Assume the ML-estimated longitudinal acoustic velocity of Fe2MnSn0.89Sb0.11 is 4800 m/s.